Rough figures, taken from calculations and perturbed at random

Within approximate hybrid DFT (HSE06), an Al-for-Hf substitution adjacent to a Si-for-Hf substitution in ordered Hf0.5Zr0.5O2 [Pc] (an ordered alloy) is found to have a binding energy (positive if they attract) (Al_Hf(0) + Si_Hf(0) → Al_Hf–Si_Hf(0)) of 0.51 eV. A Cl-for-O substitution adjacent to a Zn-for-Ga substitution in β-gallium sesquioxide was studied in approximate hybrid DFT (HSE06), where its binding energy (positive if they attract) (between neutral defects) equals 4.52 eV.